Surrogate-model predictions for known or invented materials (not first-principles results)

ML-r²SCAN run on WCo6Pt (Amm2) finished: predicted energy gap = 0.00 eV
ML-r2SCAN+rVV10 run on Co1 Mn2 (Immm, No. 71) finished: predicted energy gap = 0.00 eV
ML-r²SCAN run on Be1 Nd2 O2 Pt1 (Immm, No. 71) (remark: 4f levels left out) finished: predicted energy gap = 0.00 eV
ML-r²SCAN run on Al1 Au3 Hf2 Rh5 Zn4 (Imm2, No. 44) finished: predicted energy gap = 0.00 eV
ML-r²SCAN run on MgAg3PSe2S4 (Cmc21) finished: predicted energy gap = 1.39 eV
ML-r²SCAN run on TaTi14Cu (C2/m) finished: predicted energy gap = 0.00 eV
ML-r²SCAN run on Mg6Nb7Ga4Bi2O29 (Amm2) finished: predicted energy gap = 0.05 eV
ML-r²SCAN run on Al5 Ir1 Pd4 (P4/mmm, No. 123) finished: predicted energy gap = 0.00 eV